Formula, Symmetry, Case, Theory, Remark, Result
LaMoN3, R3m, -, ML-DFT-r2SCAN, -, formation energy with spin-orbit coupling -1.1 eV/atom
Ca2MgAs2, Pnma, -, ML-DFT-HSE06, -, net magnetic moment 0.00 μB/atom
Ba2MgSn7, P-4m2, -, ML-DFT-r2SCAN, -, interband ε2 (5 eV) 4.6
Zn2In2Se5, P-3m1, -, ML-r²SCAN+rVV10, -, predicted least direct gap 0.4 eV
Bi2Ge3O9SrTi, R3, -, ML-DFT-r2SCAN, -, zero point energy 55 meV/atom
Sc2Pd5Au, I4/mmm, -, ML-DFT-r2SCAN, -, resistivity times mean free path along worst axis 23 ×10⁻¹⁶ Ω m²
Ag5Cs3Na3Ra2Sb5, P2_1/m, -, ML-r²SCAN with spin–orbit coupling, -, valence spin splitting 0.0 meV
La2Ni4PPt2, I4/mmm, -, ML-DFT-r2SCAN, -, cohesive energy with spin-orbit coupling 5.1 eV/atom
FeMg30O32Zn, Pmmm, at T = 300 K, ML-r²SCAN+U, -, lattice thermal conductivity in 100 nm grains 12 W/(m K)
AsBe2P3Si2, C2, "substitutional niobium on the silicon site, in the growth regime where the defect forms most readily", ML-r²SCAN with HSE06 band edges, further charges may be stable, formation energy with Fermi level at valence band top (charge -1) 4.1 eV
BN4PSi, R3, -, ML-DFT-r2SCAN, -, largest thickness coupling k2 0.3 %
yttrium oxyselenide (Y2O2Se), P-3m1, at T = 300 K, ML-DFT-r2SCAN, -, isochoric heat capacity 2.1 MJ/(m³ K)
AgF6NaPb2, P2_1/c, -, ML-r²SCAN shifted to the HSE06 gap, -, refractive index at 589 nm 1.8
KTi2Ni2Se6O4, Amm2, -, ML-r²SCAN+U, -, spin polarisation of current -1 %
AsP3Sn2Zn2, C2, -, ML-r²SCAN+rVV10 and r²SCAN, -, strongest infrared line's intensity 435 km/mol
carborundum (SiC), P6_3mc, "substitutional boron on the carbon site, in the growth regime where the defect forms most readily", ML-r²SCAN with HSE06 band edges, further charges may be stable, formation energy with Fermi level at valence band top (charge +2) 2.1 eV